A fitted model's guesses for materials that may not exist.

ZrPd<sub>3</sub> on Ge(001) by ML-DFT-r2SCAN -> interface energy E<sub>int</sub> 0.92 J/m2